Estimated by a model fitted to DFT

{"formula": "Sr₃As₄(110) on top of lithium iodide (100)", "xc": "surrogate r2SCAN+rVV10", "separation work [J/m2]": 0.46}
{"formula": "P4/mbm Ta3B2(111) on I-42d MgGeAs2(110)", "xc": "surrogate r2SCAN+rVV10", "remark": "this method failed a lab check: work of separation", "separation work [J/m2]": 2.74}
{"formula": "sodium(100) on top of dizirconium silicide (211)", "xc": "surrogate r2SCAN+rVV10", "separation work [J/m2]": 1.06}
{"formula": "Fd-3m ZnRh2O4(110) on F-43m AlSb(110)", "xc": "surrogate r2SCAN+rVV10", "separation work [J/m2]": 2.56}
{"formula": "Pm-3m YZn(110) on R-3m BaTiF6(10-10)", "xc": "surrogate r2SCAN+rVV10", "remark": "this method failed a lab check: work of separation", "separation work [J/m2]": 1.01}
{"formula": "platinum manganese (001) on top of CaMg₂Bi₂(0001)", "xc": "surrogate r2SCAN+rVV10", "remark": "this method failed a lab check: work of separation", "separation work [J/m2]": 1.79}
{"formula": "rubidium calcium fluoride (100) on top of potassium hexachlorostannate (100)", "xc": "surrogate r2SCAN+rVV10", "separation work [J/m2]": 0.28}
{"formula": "indium(110) on top of actinium oxychloride (001)", "xc": "surrogate r2SCAN+rVV10", "remark": "this method failed a lab check: work of separation", "separation work [J/m2]": 0.25}
{"formula": "osmium diphosphide (101) on top of zinc aluminate (100)", "xc": "surrogate r2SCAN+rVV10", "separation work [J/m2]": 2.33}
{"formula": "SrSn(010) on top of LaGa₂(0001)", "xc": "surrogate r2SCAN+rVV10", "separation work [J/m2]": 1.3}
{"formula": "molybdenum digermanide (101) on top of erbium(10-10)", "xc": "surrogate r2SCAN+rVV10", "separation work [J/m2]": 3.69}
{"formula": "sodium hydride (100) on top of K₃OI(100)", "xc": "surrogate r2SCAN+rVV10", "separation work [J/m2]": 0.39}
{"formula": "nickel monoaluminide (111) on top of indium monosulfide (101)", "xc": "surrogate r2SCAN+rVV10", "remark": "this method failed a lab check: work of separation", "separation work [J/m2]": 1.63}
{"formula": "thulium(0001) on top of tungsten monoboride (001)", "xc": "surrogate r2SCAN+rVV10", "separation work [J/m2]": 3.96}
{"formula": "aluminum(111) on top of zirconium trialuminide (001)", "xc": "surrogate r2SCAN+rVV10", "separation work [J/m2]": 2.19}
{"formula": "aluminum phosphide (100) on top of YCuO₂(10-10)", "xc": "surrogate r2SCAN+rVV10", "separation work [J/m2]": 1.36}